ML-r2SCAN meta-GGA gives orthorhombic Au2 V1 (Cmcm, orthorhombic) a reflectance (650 nm) of 52.8 %.